ML estimates for real and hypothetical materials (not calculations):

[ML-r²SCAN] CuCdAlS3 (space group P-1): average LTC at 300 K excluding isotope scattering, from r2SCAN Boltzmann transport calculations = 3.9 W m-1 K-1
[ML-r²SCAN] CuMgSrF6 (space group P-1, no. 2), at 300 K: lattice thermal conductivity κ_pure of isotopically pure material = 2.58 W m-1 K-1
[ML-r²SCAN] InZn2AgSe4 (space group I-42m, no. 121), at 300 K: lattice thermal conductivity κ_pure of isotopically pure material = 2.70 W m-1 K-1
[ML-r²SCAN] Be4Mg4AsH4N3 (space group P21, no. 4), at 300 K: lattice thermal conductivity κ_pure of isotopically pure material = 7.6 W m-1 K-1
[ML-r2SCAN+rVV10] Cd4TeO3 (space group P-43m, no. 215), temperature: 300: average LTC at 300 K excluding isotope scattering, from r2SCAN Boltzmann transport calculations = 2.63 W m-1 K-1
[ML-r2SCAN+rVV10] CaYCuTe2Se (space group P4/mmm), at 300 K: lattice thermal conductivity κ_pure of isotopically pure material = 1.56 W m-1 K-1
[ML-r2SCAN+rVV10] K2Se2 (space group P-62m, no. 189): average LTC at 300 K excluding isotope scattering, from r2SCAN Boltzmann transport calculations = 1.19 W m-1 K-1
[ML-r²SCAN] ZnNa2GeTe4 (space group I-4, no. 82): average LTC at 300 K excluding isotope scattering, from r2SCAN Boltzmann transport calculations = 0.55 W m-1 K-1